Estimated by a model fitted to DFT

surrogate r2SCAN+rVV10 run on TcP3 (100) (Pnma) on ZnSiO3 (100) (C2/c) finished: work of separation = 0.87 J/m²
surrogate r2SCAN+rVV10 run on Mg (10-10) (P63/mmc) on 4H SiC (0001)A (remark: this method failed a lab check: work of separation) finished: work of separation = 3.06 J/m²
surrogate r2SCAN+rVV10 run on LaPd3 (110) (Pm-3m) on MoS2 (0001) (R3m) (remark: this method failed a lab check: work of separation) finished: work of separation = 1.31 J/m²
surrogate r2SCAN+rVV10 run on Xe (110) (Fm-3m) on OsAs2 (101) (Pnnm) finished: work of separation = 0.25 J/m²
surrogate r2SCAN+rVV10 run on P63/mcm Zr5Si3(10-10) on Pna21 BiInO3(100) (remark: this method failed a lab check: work of separation) finished: work of separation = 3.79 J/m²
surrogate r2SCAN+rVV10 run on RuB2 (100) (Pmmn) on YB4 (100) (P4/mbm) finished: work of separation = 2.67 J/m²
surrogate r2SCAN+rVV10 run on Co (100) (Fm-3m) on HfN (100) (Fm-3m) finished: work of separation = 3.02 J/m²
surrogate r2SCAN+rVV10 run on Ni2Si (100) (Pnma) on ScGe2 (021) (Cmcm) finished: work of separation = 3.19 J/m²
surrogate r2SCAN+rVV10 run on Ti3O (0001) (P-31c) on CoSi2 (111) (Fm-3m) finished: work of separation = 4.42 J/m²
surrogate r2SCAN+rVV10 run on Ccce AuSn4(010) on Pmn21 Te2SO7(010) (remark: this method failed a lab check: work of separation) finished: work of separation = 0.22 J/m²
surrogate r2SCAN+rVV10 run on ErMg (100) (Pm-3m) on GdTaO4 (001) (P2/c) (remark: this method failed a lab check: work of separation) finished: work of separation = 2.36 J/m²
surrogate r2SCAN+rVV10 run on Bi2Ir2O7 (111) (Fd-3m) on HfGe2 (010) (Cmcm) finished: work of separation = 3.43 J/m²
surrogate r2SCAN+rVV10 run on Zn (10-10) (P63/mmc) on BaZnOS (110) (Cmcm) (remark: this method failed a lab check: work of separation) finished: work of separation = 1.06 J/m²
surrogate r2SCAN+rVV10 run on C2/m Pt3Si(110) on P4/mmm CuAu(101) finished: work of separation = 3.03 J/m²
surrogate r2SCAN+rVV10 run on P6/mmm BaAg5(0001) on Fm-3m ScB12(111) finished: work of separation = 2.61 J/m²
surrogate r2SCAN+rVV10 run on Al (111) (Fm-3m) on Ca3BiN (100) (Pm-3m) (remark: this method failed a lab check: work of separation) finished: work of separation = 1.35 J/m²